| compound | space group | functional | me* [m_e] |
|---|---|---|---|
| triclinic Ni4H11N9O8 | P-1 | ML-r2SCAN+rVV10 | 11.3 |
| monoclinic cesium magnesium cobalt fluoride (CsMgCoF5) | P21/c | ML-DFT (r2SCAN) | 42 |
| orthorhombic molybdenum oxide (Mo3O8) | C2221 | ML-r2SCAN+U | 1.57 |
| monoclinic CsV(C2O4)2·6H2O | C2/m | ML-r2SCAN+U | 14.5 |
| CaLaCuTe2S | P-1 | ML-DFT (r2SCAN) | 0.55 |
| monoclinic Tl3Y2SbSe6 | C2/m | ML-r2SCAN+rVV10 | 0.253 |
| K7Rb4NaAl4P8 | P-1 | ML-r2SCAN+rVV10 | 0.32 |
| trigonal barium cadmium oxide (BaCd2O3) | P-3m1 | ML-DFT (r2SCAN) | 0.250 |
| rhombohedral Mg(AsO3)2 | R-3 | ML-DFT (r2SCAN) | 0.45 |
| hexagonal copper indium chromium oxide (Cu3In2CrO6) | P63/mcm | ML-r2SCAN+U | 0.53 |
| Ca12Bi7GaGe12O48 | R-3 | ML-DFT (r2SCAN) | 1.09 |
| tetragonal In2NpBr2Cl4 | I4/mmm | ML-r2SCAN+rVV10 | 16.6 |
| orthorhombic Be6SbAs2P3 | P212121 | ML-DFT (r2SCAN) | 0.38 |
| tetragonal barium plutonium fluoride (BaPuF5) | P4/mmm | ML-DFT (r2SCAN) | 23.3 |
| triclinic Sc2B8O15 | P-1 | ML-DFT (r2SCAN) | 19.7 |
| monoclinic barium magnesium oxide (Ba3Mg2O5) | P21/c | ML-DFT (r2SCAN) | 0.64 |
| Li4GeS4 | Pnma | ML-r2SCAN+rVV10, without spin-orbit coupling, over all directions | 0.96 |
| Rb2Be4CdI11 | P2 | ML-r2SCAN+rVV10 | 1.91 |
| orthorhombic MgSeO4 | Cmcm | ML-DFT (r2SCAN) | 0.52 |
| AgZn2WO6 | P1 | ML-DFT (r2SCAN) | 3.5 |
| monoclinic MgSeCl | C2/m | ML-r2SCAN+rVV10 | 0.80 |
| monoclinic calcium iron aluminum oxide (CaFeAl3O7) | P21 | ML-HSE06 with spin-orbit coupling where it matters, over all directions | 30 |
| orthorhombic ScSeCl | Pmmn | ML-r2SCAN+rVV10 | 1.41 |
| monoclinic K2SiO3 | C2/c | ML-DFT (r2SCAN) | 0.48 |